# Approximate values from a learned model for possibly hypothetical materials (not calculations)

ML-r2SCAN shifted to the HSE06 gap run on AlScZnMgS5 (space group No. 156) finished: photon energy at which the direct absorption coefficient reaches 10 μm⁻¹ = 3.91 eV
ML-r2SCAN shifted to the HSE06 gap run on TiSc3K3O8 (space group No. 166) finished: photon energy at which the direct absorption coefficient reaches 10 μm⁻¹ = 5.36 eV
ML-r2SCAN+rVV10 shifted to the HSE06 gap run on NH4AgMoS4 (space group No. 82) finished: photon energy at which the direct absorption coefficient reaches 10 μm⁻¹ = 2.51 eV
ML-r2SCAN+rVV10 shifted to the HSE06 gap run on ZnNaCsI4 (space group No. 58) finished: photon energy at which the direct absorption coefficient reaches 10 μm⁻¹ = 4.83 eV
ML-r2SCAN shifted to the HSE06 gap + spin-orbit coupling run on Bi6V2TiBaO17 (space group No. 146) finished: photon energy at which the direct absorption coefficient reaches 10 μm⁻¹ = 3.56 eV
ML-r2SCAN shifted to the HSE06 gap run on VZnOF3 (space group R-3) finished: photon energy at which the direct absorption coefficient reaches 10 μm⁻¹ = 4.37 eV
ML-r2SCAN+rVV10 shifted to the HSE06 gap run on Rb5ICl4 (space group Immm) finished: photon energy at which the direct absorption coefficient reaches 10 μm⁻¹ = 6.38 eV
ML-r2SCAN shifted to the HSE06 gap run on Al22Mg7O40 (space group No. 8) finished: photon energy at which the direct absorption coefficient reaches 10 μm⁻¹ = 8.02 eV